A fitted model's guesses for materials that may not exist (not first-principles results).

We ran ML-HSE06 hybrid DFT on monoclinic ordered Sn0.5Ge0.5Se (space group P21/c) and found that its predicted band gap E_g is 1.25 eV.
We ran ML-HSE06 hybrid DFT on BaGe3Se4 (space group Pm) and found that its predicted band gap E_g is 1.25 eV.
When trigonal Ge15 Na2 O43 S2 Sn7 (space group P-31m) is calculated with ML-DD-RSH-CAM with spin-orbit coupling, the predicted band gap E_g is 5.32 eV.
We ran ML-HSE06 hybrid DFT on monoclinic RuInGa2 intermetallic (space group P21/c) and found that its predicted band gap E_g is 0.76 eV.
We ran ML-HSE06 hybrid DFT on monoclinic O1 S1 Se1 Sr3 (space group P21/m) and found that its predicted band gap E_g is 3.26 eV.
We ran ML-HSE06 hybrid DFT on triclinic O24 P6 Sn1 V5 (space group P1) and found that its predicted band gap E_g is 0.96 eV.
When monoclinic O5 Se2 Tl2 (space group P21/c) is calculated with ML-HSE06 hybrid DFT, the predicted band gap E_g is 3.83 eV.
When rhombohedral Li3 Na2 S15 Sc3 Zn6 (space group R3) is calculated with ML-HSE06 hybrid DFT, the predicted band gap E_g is 1.50 eV.
We ran ML-HSE06 hybrid DFT on hexagonal cesium silver scandium oxide (CsAgSc2O4) (space group P63/mmc) and found that its predicted band gap E_g is 3.88 eV.
When triclinic gold scandium hafnium oxide (AuScHfO5) (space group P1) is calculated with ML-PBE0, the predicted band gap E_g is 4.13 eV.
When orthorhombic Cu1 Hf3 In1 Ir2 Sb2 (space group Imm2) is calculated with ML-HSE06 hybrid DFT, the predicted band gap E_g is 1.03 eV.
When monoclinic As1 Sb1 Te3 (space group C2/m) is calculated with ML-HSE06 hybrid DFT, the predicted band gap E_g is 0.43 eV.
We ran ML-HSE06 hybrid DFT on monoclinic lithium cadmium chloride (Li2Cd3Cl8) (space group C2/m) and found that its predicted band gap E_g is 5.13 eV.
When orthorhombic Br2 Cl3 Se1 Zr2 (space group P212121) is calculated with ML-HSE06 hybrid DFT, the predicted band gap E_g is 1.30 eV.
We ran ML-HSE06 hybrid DFT on rhombohedral barium bismuth iodide (Ba3BiI3) (space group R-3c) and found that its predicted band gap E_g is 1.72 eV.
We ran ML-HSE06 hybrid DFT on trigonal Ge1 N1 Sr1 (space group P-3m1) and found that its predicted band gap E_g is 0.00 eV.
We ran ML-G0W0 with spin-orbit coupling on tetragonal ordered ZnSi0.125Ge0.875Ag2S3O (space group I-4) and found that its predicted band gap E_g is 1.90 eV.
When CsSnSb (space group R3m) is calculated with ML-HSE06 hybrid DFT, the predicted band gap E_g is 0.75 eV.
When C12H8Ag3N3S7 (space group P-1) is calculated with ML-HSE06 hybrid DFT, the predicted band gap E_g is 2.30 eV.
When PbZr7O16 (space group P1) is calculated with ML-HSE06 hybrid DFT, the predicted band gap E_g is 3.81 eV.
We ran ML-HSE06 hybrid DFT on rhombohedral scandium titanium telluride (ScTi4Te8) (space group R-3m) and found that its predicted band gap E_g is 0.00 eV.
We ran ML-HSE06 hybrid DFT on monoclinic Br4 F7 Na1 Pu4 (space group Pc) and found that its predicted band gap E_g is 1.62 eV.
We ran an ML model of an optimally tuned hybrid with spin-orbit coupling on tetragonal O5 Si1 Sn2 Zn1 (space group I-4m2) and found that its predicted band gap E_g is 3.19 eV.
When Cd2Hg2Te3Se (space group C2) is calculated with ML-HSE06 hybrid DFT, the predicted band gap E_g is 0.67 eV.